Machine-learning estimates, not calculations

crystal & theory & work of separation [J/m²] \\
\hline
film of Re(0001) (P6_3/mmc) on PdAs2(111) (Pa-3) & ML-r2SCAN+rVV10 & 3.36 \\